Machine-learning estimates, not calculations

Q: What does estimated r2SCAN+rVV10 give for P-3m1 Pr2O3(0001) on C2/c YNbO4(22-1)?
A: The work of separation is 1.72 J/m².

Q: What does estimated r2SCAN+rVV10 give for Pmmn TaNi3(100) on P42/mnm IrO2(100)?
A: The work of separation is 3.98 J/m².

Q: What does estimated r2SCAN+rVV10 give for the cubic PrB6(111)/cubic Co2MnGa(110) interface?
A: The work of separation is 2.74 J/m².

Q: What does estimated r2SCAN+rVV10 give for the interface between Pt(111) and valentinite-structured Sb2O3(100) (remark: this method failed a lab check: a work of adhesion's change between two substrates)?
A: The work of separation is 0.9 J/m².

Q: What does estimated r2SCAN+rVV10 give for the tetragonal GeO2(110)/cubic Li2Se(110) interface?
A: The work of separation is 1.37 J/m².

Task: estimate the estimated r2SCAN+rVV10 result for the hexagonal Ti(0001)/monoclinic InTaO4(010) interface (remark: this method failed a lab check: work of separation).
Answer: work of separation 3.62 J/m²

Q: What does estimated r2SCAN+rVV10 give for Fm-3m Ni(110) on P63/mmc Na3P(10-10) (remark: this method failed a lab check: work of separation)?
A: The work of separation is 1.8 J/m².

Task: estimate the estimated r2SCAN+rVV10 result for the rhombohedral PdCoO2(01-15)/α-Ti3AlC2(0001) interface.
Answer: work of separation 5.08 J/m²

Q: What does estimated r2SCAN+rVV10 give for P21/c LaTaO4(001) on R-3c IrF3(01-12)?
A: The work of separation is 1.34 J/m².

Q: What does estimated r2SCAN+rVV10 give for the orthorhombic Fe3Al2Si4(010)/orthorhombic Zr2Se(110) interface?
A: The work of separation is 3.37 J/m².

Q: What does estimated r2SCAN+rVV10 give for the orthorhombic Sr3GeO(100)/orthorhombic Y3TaO7(100) interface?
A: The work of separation is 1.69 J/m².

Q: What does estimated r2SCAN+rVV10 give for the interface between Sc(0001) and C40-structured NbSi2(11−21) (remark: this method has passed no lab check, and failed one on pairs that react)?
A: The work of separation is 3.79 J/m².

Task: estimate the estimated r2SCAN+rVV10 result for the interface between Cu(001) and MnP-structured NiGe(111) (remark: this method has passed no lab check, and failed one on pairs that react).
Answer: work of separation 2.71 J/m²

Q: What does estimated r2SCAN+rVV10 give for CuPd(110) on TiSi2(111) (C54 structure) (remark: this method has passed no lab check, and failed one on pairs that react)?
A: The work of separation is 3.35 J/m².

Task: estimate the estimated r2SCAN+rVV10 result for the monoclinic Hf2Te(100)/orthorhombic RbO(011) interface (remark: this method failed a lab check: work of separation).
Answer: work of separation 0.29 J/m²

Q: What does estimated r2SCAN+rVV10 give for Pm-3m YZn(111) on Pm-3m SmRh(110)?
A: The work of separation is 2.54 J/m².

Q: What does estimated r2SCAN+rVV10 give for the rhombohedral AgInO2(11-20)/cubic GaN(100) interface?
A: The work of separation is 1.85 J/m².

Task: estimate the estimated r2SCAN+rVV10 result for the tetragonal TiAl(101)/fcc Rh(111) interface.
Answer: work of separation 5.37 J/m²

Task: estimate the estimated r2SCAN+rVV10 result for the rock-salt TbAs(100)/tetragonal MnPd(001) interface.
Answer: work of separation 3.19 J/m²

Q: What does estimated r2SCAN+rVV10 give for La(111) on Mg-ended MgB2(0001) (aluminium diboride structure) (remark: this method has passed no lab check, and failed one on pairs that react)?
A: The work of separation is 1.8 J/m².

Task: estimate the estimated r2SCAN+rVV10 result for P6222 TaGe2(0001) on Fm-3m BaF2(110) (remark: this method failed a lab check: work of separation).
Answer: work of separation 1 J/m²

Q: What does estimated r2SCAN+rVV10 give for the L12 CuAu3(100)/cubic CoGa(110) interface?
A: The work of separation is 2.91 J/m².

Task: estimate the estimated r2SCAN+rVV10 result for I4/mmm Ca4As2O(001) on I-4 ZnIn2Te4(100).
Answer: work of separation 0.46 J/m²

Task: estimate the estimated r2SCAN+rVV10 result for P42/mnm MoO2(101) on P-3m1 MgI2(0001) (remark: this method failed a lab check: work of separation).
Answer: work of separation 0.31 J/m²